Estimates for ideal, clean interfaces

formula & method & remark & work of separation W_sep [J m-2] \\
\hline
ZrTe2 (0001) [P-3m1] on ZrIr3 (100) [Pm-3m] & ML-r²SCAN+rVV10 & - & 1.86 \\
Fd-3m Fe3O4(110) on Amm2 KNbO3(010) & ML-r²SCAN+rVV10 & this method failed a lab check: work of separation & 2.31 \\
Ta2Ni (110) [I4/mcm] on BaSe3 (100) [P-42_1m] & ML-r²SCAN+rVV10 & this method failed a lab check: work of separation & 3.53 \\
NbN (10-11) [P-6m2] on Y2BiO2 (001) [I4/mmm] & ML-r²SCAN+rVV10 & - & 2.41 \\
LiGa (100) [Fd-3m] on Ca3SnO (100) [Pm-3m] & ML-r²SCAN+rVV10 & this method failed a lab check: work of separation & 1 \\
Tc (0001) [P6_3/mmc] on ThIr5 (10-10) [P6/mmm] & ML-r²SCAN+rVV10 & - & 4.5 \\
Ta5B6 (010) [Cmmm] on Pd2B (010) [Pnnm] & ML-r²SCAN+rVV10 & - & 3.19 \\
TiSi2 (111) [Fddd] on HfN (100) [Fm-3m] & ML-r²SCAN+rVV10 & - & 2.04 \\
Pmmn RuB2(110) on Pm-3m Ba3SnO(110) & ML-r²SCAN+rVV10 & - & 1.43 \\
TiIr3 (100) [Pm-3m] on IrSi (101) [Pnma] & ML-r²SCAN+rVV10 & - & 4.78 \\
V2GaC (0001) [P6_3/mmc] on CoSn (0001) [P6/mmm] & ML-r²SCAN+rVV10 & - & 4.99 \\
P63/mmc AlTi4N3(0001) on I4/mmm Pa(101) & ML-r²SCAN+rVV10 & - & 4 \\
CaGeN2 (001) [I-42d] on Cu2ZnSnS4 (100) [I-4] & ML-r²SCAN+rVV10 & - & 1.57 \\
AlAs (110) [F-43m] on LaAsTe (001) [Pnma] & ML-r²SCAN+rVV10 & - & 0.6 \\
Sc2C (0001) [P-3m1] on Ba2Nb5O9 (001) [P4/mmm] & ML-r²SCAN+rVV10 & - & 2.42 \\
AlInAs2 (100) [P-4m2] [zincblende (110)] on Xe (111) [Fm-3m] & ML-r²SCAN+rVV10 & - & 0.17 \\